Estimates for ideal, clean interfaces

Calculations on NaRhO2(0001) grown on PbO(100) with ML-estimated r2SCAN+rVV10 yield a work of separation of 0.49 J m⁻².
With ML-estimated r2SCAN+rVV10, we obtain for Fm-3m Al(100) on I4/mcm Zr2Ni(110) a work of separation of 3.24 J m⁻².
With ML-estimated r2SCAN+rVV10, we obtain for Fm-3m AcH2(111) on I4/mmm Pt2Si(112) a work of separation of 2.45 J m⁻².
With ML-estimated r2SCAN+rVV10, we obtain for Fd-3m ZnAl2O4(110) on P-4m2 Ga2AsP(100) [zincblende (110)] a work of separation of 1.23 J m⁻².
Calculations on LaPb3(111) grown on LiGa(111) with ML-estimated r2SCAN+rVV10 yield a work of separation of 0.89 J m⁻².
Calculations on Y4C5(010) grown on TbZn(110) with ML-estimated r2SCAN+rVV10 yield a work of separation of 2.44 J m⁻².
Calculations on TaIr3(110) grown on InSb(110) with ML-estimated r2SCAN+rVV10 (remark: this method failed a lab check: work of separation) yield a work of separation of 3.05 J m⁻².
Calculations on TaP(101) grown on Ba3As2O8(0001) with ML-estimated r2SCAN+rVV10 (remark: this method failed a lab check: work of separation) yield a work of separation of 0.36 J m⁻².